At the ML-r²SCAN level, AgCu2Zn2Sc5 (space group R3) shows a ħω_p of 2.74 eV.
According to ML-r²SCAN, Ga2TaHf3C2 (space group P3m1) has a shear modulus of elasticity of 115 GPa.
According to ML-r²SCAN, a-Ge42Si21Te12S25 (at.%) (remark: a learned potential made the glass) has a low-frequency dielectric constant of 15.9.
At the ML-r²SCAN level, MgRu2Si (space group P4/mmm) shows a formation energy from the elements of -0.40 eV per atom.
According to ML-r2SCAN+rVV10, P-4m2 CdZnTe2(100) [zincblende (110)] on F-43m BeTe(110), fit 2 (remark: this method failed a lab check) has a work of separation of 0.32 J/m2.
According to ML-r²SCAN, the (100) facet of Ir6TaHf (space group Fm-3m) has an electron work function of 4.71 eV.
At the ML-r2SCAN+rVV10 level, amorphous Sb28Ti14Te58 (remark: a learned potential made the glass) shows a formation energy per atom of -0.17 eV per atom.
According to an ML model of a dielectric-dependent hybrid + SOC, β-Al1.5In0.5O3/β-AlGaO3 on β-Al1.5In0.5O3(−201) (remark: this method failed a lab check) has a VBM of β-Al1.5In0.5O3 relative to β-AlGaO3 of 0.11 eV.
At the ML-r²SCAN level, BaIr2O4 (space group Pmmn) shows a shear modulus of elasticity of 42.8 GPa.
At the ML-r²SCAN level, V6Cr5Mn (space group Immm) shows a bulk modulus B0 of 122 GPa.
At the ML-r2SCAN+rVV10 level, AgY2Ca4NaS8 (space group P212121) (temperature: 300 K) shows an isotopically pure lattice thermal conductivity of 1.48 W/(m·K).
At the ML-r²SCAN level, BiInTeO6 (space group P321) shows an effective mass of electrons of 0.58 mₑ.